At the ML-DFT-r2SCAN level, Ta2GeB3 in Cmcm shows a reflectance (dip in reflectance) of 47.2 %.
At the ML-DFT-r2SCAN level, Ag2Pd4GaAs3 in P-4m2 shows an elastic constant (C44) of 20.9 GPa.
According to ML-r2SCAN shifted to the HSE06 gap, Na2HgSnS4 in I-4 has an onset of direct absorption at 1 per μm of 2.68 eV.
At the ML-DFT-r2SCAN level, AlPm3N4 in R3m shows a density of 6.76 g/cm³.
At the ML-r2SCAN+U level, YNiCuF6 in P-31c shows a magnetic moment of 0.020 μB/atom.
According to ML-r2SCAN with HSE06 band edges, H vacancy in Cs4Ra3H10 in Cmce (remark: further charges may be stable) has a transition level below conduction band (0/-1) of 0.07 eV.
At the ML-DFT-r2SCAN level, La3CuSc3 in Imm2 shows a colour CIELAB (L*) of 83.4.
According to ML-DFT-r2SCAN, EuAlCH in P3m1 has a Poisson ratio of 0.204.
According to ML-DFT-r2SCAN, VNbTi3SbP2 in Cmmm has a lowest plasmon of 19.7 eV.
At the ML-DFT-r2SCAN level, TaNi2Si in Imm2 shows a highest plasma frequency of 4.31 eV.
At the ML-DFT-r2SCAN level, Y2Sc3 in R-3m shows a cohesive energy of 3.97 eV/atom.
At the ML-DFT-r2SCAN level, RhInSr3O6 in R-3c shows a mean longitudinal polar phonon of 53.0 meV.
At the ML-DFT-r2SCAN level, a CuTlDy2O4(021) slab in Pmm2 shows a filled surface states above valence top of 0.290 eV.
At the ML-r2SCAN+U and HSE06 level, MoCrInO6 in P42nm shows a strongest infrared line's intensity of 3017 km/mol.
At the ML-DFT-r2SCAN level, Au8Ag7As in I4/mmm shows a states at Fermi level of 0.264 per eV per atom.
At the ML-DFT-r2SCAN level, V7ZnLa2 in P-4m2 shows a colour CIELAB (L*) of 80.8.